- MgZnGa3Bi3Ir8O24 (space group P-1), Ga vacancy: ML-HSE06 (remark: further charges may be stable) (0/-1) thermodynamic transition level above the valence band edge 0.37 eV
- orthorhombic Au₂BaS₄Sn (space group C222₁), hydrogen interstitial defect: ML-r²SCAN+rVV10 with HSE06 band edges (remark: further charges may be stable) (0/-1) thermodynamic transition level above the valence band edge 0.94 eV
- Ag2HgSiS4 (space group I-42m), Ba on Hg's site: ML-r²SCAN with HSE06 band edges (remark: further charges may be stable) (0/-1) thermodynamic transition level above the valence band edge 1.81 eV
- monoclinic BiNa₂SbSe₄ (space group P2₁/m), nitrogen substitutional on selenium: ML-r²SCAN+rVV10 with HSE06 band edges (remark: further charges may be stable) (0/-1) thermodynamic transition level above the valence band edge 0.05 eV
- orthorhombic Cd₂S₃Zn (space group Imm2), sulfur on the cadmium site: ML-DD-RSH-CAM (remark: further charges may be stable) (0/-1) thermodynamic transition level above the valence band edge 2.22 eV
- rhombohedral Pt₂RbS₃ (space group R-3m), chlorine substitutional on sulfur: ML-DD-RSH-CAM (remark: further charges may be stable) (0/-1) thermodynamic transition level above the valence band edge 2.07 eV
- ScN (space group F-43m), interstitial N: ML-r²SCAN with HSE06 band edges (remark: further charges may be stable) (0/-1) thermodynamic transition level above the valence band edge 1.86 eV
- triclinic BiCs₄O₅Sb (space group P-1), lead substitutional on bismuth: ML-r²SCAN with HSE06 band edges (remark: further charges may be stable) (0/-1) thermodynamic transition level above the valence band edge 1.40 eV
- rhombohedral InScSe₂ (space group R3m), hydrogen interstitial defect: ML-r²SCAN+rVV10 with HSE06 band edges (remark: further charges may be stable) (0/-1) thermodynamic transition level above the valence band edge 0.00 eV
- orthorhombic CaN₆ (space group Fddd), carbon substitutional on nitrogen: ML-r²SCAN with HSE06 band edges (remark: further charges may be stable) (0/-1) thermodynamic transition level above the valence band edge 1.89 eV
- tetragonal Ag₂AlInTe₄ (space group I-4), cobalt substitutional on indium: ML-r²SCAN+rVV10 with HSE06 band edges (remark: further charges may be stable) (0/-1) thermodynamic transition level above the valence band edge 0.30 eV
- monoclinic As₃BiSe₆ (space group P2₁/m), indium substitutional on arsenic: ML-r²SCAN+rVV10 with HSE06 band edges (remark: further charges may be stable) (0/-1) thermodynamic transition level above the valence band edge 0.77 eV
- monoclinic O₃Sn (space group P2₁/m), nitrogen substitutional on oxygen: ML-HSE06 (remark: further charges may be stable) (0/-1) thermodynamic transition level above the valence band edge 2.51 eV
- trigonal CsRbSb₂Sn₂ (space group P3m1), rubidium on the cesium site: ML-r²SCAN+rVV10 with HSE06 band edges (remark: further charges may be stable) (0/-1) thermodynamic transition level above the valence band edge 0.81 eV
- Ba2SeS (space group R-3m), I on Se's site: ML-HSE06 (remark: further charges may be stable) (0/-1) thermodynamic transition level above the valence band edge 3.33 eV
- monoclinic Ga₂Se₃ (space group Cc), nitrogen substitutional on selenium: ML-r²SCAN with HSE06 band edges (remark: further charges may be stable) (0/-1) thermodynamic transition level above the valence band edge 0.28 eV
- orthorhombic O₄Sr₂Zr (space group Pbam), oxygen interstitial: ML-r²SCAN with HSE06 band edges (remark: further charges may be stable) (0/-1) thermodynamic transition level above the valence band edge 2.17 eV
- rhombohedral La₃O₆Y (space group R-3), nitrogen substitutional on oxygen: ML-HSE06 (remark: further charges may be stable) (0/-1) thermodynamic transition level above the valence band edge 2.28 eV
- rhombohedral BaO₃Si (space group R-3m), carbon substitutional on oxygen: ML-r²SCAN with HSE06 band edges (remark: further charges may be stable) (0/-1) thermodynamic transition level above the valence band edge 2.73 eV
- monoclinic C₂CsO₆Y (space group Cc), bromine substitutional on oxygen: ML-DD-RSH-CAM (remark: further charges may be stable) (0/-1) thermodynamic transition level above the valence band edge 5.93 eV
- olivine GeMg₂O₄, antimony substitutional on germanium: ML-DD-RSH-CAM (remark: further charges may be stable) (0/-1) thermodynamic transition level above the valence band edge 6.14 eV
- Hg2BeTe3 (space group Cmc21), F on Te's site: ML-HSE06 (remark: further charges may be stable) (0/-1) thermodynamic transition level above the valence band edge 0.52 eV
- tetragonal BeHg₄Se₅ (space group I-4), lithium substitutional on beryllium: ML-r²SCAN+rVV10 with HSE06 band edges (remark: further charges may be stable) (0/-1) thermodynamic transition level above the valence band edge 0.01 eV
- trigonal ordered ZnTe₀.₅Se₀.₅ (space group P3m1), carbon substitutional on selenium: ML-HSE06 (remark: further charges may be stable) (0/-1) thermodynamic transition level above the valence band edge 0.25 eV
- orthorhombic K₂Mo₂O₇ (space group Imma), copper substitutional on potassium: ML-DD-RSH-CAM (remark: further charges may be stable) (0/-1) thermodynamic transition level above the valence band edge 6.13 eV
- WS2 (space group P63/mmc), Cl on S's site: ML-r²SCAN+rVV10 with HSE06 band edges (remark: further charges may be stable) (0/-1) thermodynamic transition level above the valence band edge 1.52 eV
- Tl2ZnSiS4 (space group Pmn21), Se on Si's site: ML-HSE06 (remark: further charges may be stable) (0/-1) thermodynamic transition level above the valence band edge 1.12 eV
- triclinic Cs₂GeS₇Sc₂U (space group P-1), missing uranium atom: ML-DD-RSH-CAM (remark: further charges may be stable) (0/-1) thermodynamic transition level above the valence band edge 1.32 eV
- CrSbTe3 (space group Pnma), Sb vacancy: ML-r²SCAN with HSE06 band edges (remark: further charges may be stable) (0/-1) thermodynamic transition level above the valence band edge 0.04 eV
- CdTe4As6Pb (space group I-42d), C on As's site: ML-HSE06 (remark: further charges may be stable) (0/-1) thermodynamic transition level above the valence band edge 0.03 eV
- rhombohedral As₄Ga₄HgSe (space group R3m), carbon substitutional on arsenic: ML-DD-RSH-CAM (remark: further charges may be stable) (0/-1) thermodynamic transition level above the valence band edge 0.00 eV
- rhombohedral C₂CaO₆Zn (space group R-3), lithium substitutional on calcium: ML-r²SCAN with HSE06 band edges (remark: further charges may be stable) (0/-1) thermodynamic transition level above the valence band edge 1.52 eV